Approximate values from a learned model for materials that may not exist.

C₁₄H₁₁N₂NdO₁₁ (No. 2) was studied in ML-HSE (remark: 4f levels left out), where its predicted smallest direct band-gap energy E_g,dir equals 3.87 eV.
Within ML-HSE, Ba₄Ra₂V₂AsO₁₂ (No. 2) is found to have a predicted smallest direct band-gap energy E_g,dir of 2.42 eV.
Within ML-HSE, InCrS₃ (No. 11) is found to have a predicted smallest direct band-gap energy E_g,dir of 2.11 eV.
Within ML-HSE, Cd33Br64 (R-3) is found to have a predicted smallest direct band-gap energy E_g,dir of 2.74 eV.
Within ML-HSE, Y₆OsBr₁₀ (No. 2) is found to have a predicted smallest direct band-gap energy E_g,dir of 0.76 eV.
Tl₃RhBr₆ (No. 36) was studied in ML-HSE, where its predicted smallest direct band-gap energy E_g,dir equals 2.25 eV.
Within ML-r²SCAN+rVV10, CuAs₂H₄O₄ (No. 14) is found to have a predicted smallest direct band-gap energy E_g,dir of 1.74 eV.
Within ML-r²SCAN+rVV10, Cs₅Na₆NdTe₃Cl₈ (No. 4) (remark: 4f levels left out) is found to have a predicted smallest direct band-gap energy E_g,dir of 2.74 eV.
Bi₂ZnF₁₂ (No. 148) was studied in ML-r²SCAN+rVV10, where its predicted smallest direct band-gap energy E_g,dir equals 2.81 eV.
Within ML-HSE, YF₃ (No. 176) is found to have a predicted smallest direct band-gap energy E_g,dir of 9.52 eV.
Sr₄GeN₄ (No. 2) was studied in ML-HSEsol, where its predicted smallest direct band-gap energy E_g,dir equals 2.04 eV.
CaZn7(O2)8 (R-3) was studied in ML-GW (G₀W₀@r²SCAN), where its predicted smallest direct band-gap energy E_g,dir equals 5.02 eV.